# A fitted model's guesses

Calculations on a neutral O vacancy in Sr14Ni7O27 [Immm] (O-rich) with ML-r²SCAN yield a formation energy E$_{f}$ of 0.24 eV.
With ML-r2SCAN+U, we obtain for a neutral O vacancy in RhIrSbO6 [P-31c] (O-rich) a formation energy E$_{f}$ of 3.41 eV.
With ML-r2SCAN+rVV10, we obtain for a neutral Mn vacancy in CuPt2Mn3 [P-3m1] (Mn-rich) a formation energy E$_{f}$ of 1.63 eV.
Calculations on a neutral Al vacancy in Al3Si9F36C [R3m] (Al-rich) with ML-r²SCAN yield a formation energy E$_{f}$ of 2.94 eV.
Calculations on a neutral Cu vacancy defect in Cu$_{2}$InAlSeS$_{3}$ [No. 1] (Cu-rich growth conditions) with ML-r²SCAN yield a formation energy E$_{f}$ of 0.45 eV.
Calculations on a neutral Bi vacancy defect in Bi$_{3}$O$_{3}$W [No. 148] (Bi-rich growth conditions) with ML-r²SCAN yield a formation energy E$_{f}$ of 0.60 eV.
With ML-r²SCAN, we obtain for a neutral O vacancy in Mn6O7 [C2/m] (O-rich) a formation energy E$_{f}$ of 3.85 eV.
With ML-r²SCAN, we obtain for a neutral Te vacancy in B5Te4 [I4/m] (Te-rich) a formation energy E$_{f}$ of 2.47 eV.
With ML-r2SCAN+rVV10, we obtain for a neutral Li vacancy defect in Dy$_{2}$AgLi [No. 51] (Li-rich growth conditions) a formation energy E$_{f}$ of 0.89 eV.
With ML-r²SCAN, we obtain for a neutral O vacancy defect in Zn$_{3}$InAlO$_{6}$ [No. 160] (O-rich growth conditions) a formation energy E$_{f}$ of 4.30 eV.
Calculations on a neutral La vacancy defect in LaPd$_{6}$Si$_{3}$ [No. 12] (La-rich growth conditions) with ML-r²SCAN yield a formation energy E$_{f}$ of 4.20 eV.
Calculations on a neutral N vacancy defect in C$_{14}$H$_{10}$Cl$_{2}$N$_{2}$ [No. 14] (N-rich growth conditions) with ML-r2SCAN+rVV10 yield a formation energy E$_{f}$ of 1.82 eV.
Calculations on a neutral Sn vacancy defect in Rh$_{2}$SnAs [No. 55] (Sn-rich growth conditions) with ML-r²SCAN yield a formation energy E$_{f}$ of 2.58 eV.
With ML-r²SCAN, we obtain for a neutral Ti vacancy in Ti8O13 [R-3] (Ti-rich) a formation energy E$_{f}$ of 2.66 eV.
Calculations on a neutral S vacancy in LaHoOS2 [Aem2] (S-rich) with ML-r²SCAN yield a formation energy E$_{f}$ of 4.23 eV.
With ML-r²SCAN, we obtain for a neutral Co vacancy in Li2Co12Ni7 [P2/m] (Co-rich) a formation energy E$_{f}$ of 1.36 eV.
Calculations on a neutral Cr vacancy defect in Li$_{2}$V$_{2}$CrF$_{12}$ [No. 8] (Cr-rich growth conditions) with ML-r2SCAN+U yield a formation energy E$_{f}$ of 8.45 eV.
With ML-r²SCAN, we obtain for a neutral V vacancy in MgV2S4 [C2/m] (V-rich) a formation energy E$_{f}$ of 3.83 eV.
With ML-r²SCAN, we obtain for a neutral Ni vacancy in Fe3Ni3Ga2 [Pmmm] (Ni-rich) a formation energy E$_{f}$ of 1.43 eV.
With ML-r2SCAN+rVV10, we obtain for a neutral Cr vacancy in V3WCr2 [P3m1] (Cr-rich) a formation energy E$_{f}$ of 2.86 eV.
Calculations on a neutral Se vacancy defect in CsRbSe [No. 129] (Se-rich growth conditions) with ML-r2SCAN+rVV10 yield a formation energy E$_{f}$ of 4.42 eV.
Calculations on a neutral Ti vacancy defect in Ti$_{8}$ON$_{7}$ [No. 225] (Ti-rich growth conditions) with ML-r²SCAN yield a formation energy E$_{f}$ of 2.29 eV.
Calculations on a neutral Te vacancy in Cu2MgTe3 [Cc] (Te-rich) with ML-r2SCAN+rVV10 yield a formation energy E$_{f}$ of 1.76 eV.
Calculations on a neutral Bi vacancy defect in Sr$_{6}$BiSb$_{2}$I$_{3}$ [No. 12] (Bi-rich growth conditions) with ML-r2SCAN+rVV10 yield a formation energy E$_{f}$ of 3.57 eV.